amorphous Fe50B43Ti7 by ML-DFT-r2SCAN (remark: a learned potential made the glass) => density 6.52 g/cm³
SrSm2Ga2O7 in I4/mmm by ML-DFT-r2SCAN => electronic permittivity 4.18
SnF4(001)/rhombohedral CuAlO2(01-12) stack by ML-r2SCAN+rVV10 with HSE06 band edges => valence offset (film less substrate) -4.75 eV
In0.25Al0.1875Ga0.5625Sb–GaSb0.4375P0.5625 heterointerface (substrate: GaAs(110)) by ML-HSE06+SOC (remark: this method failed a lab check) => electron barrier from the first layer into the second 0.42 eV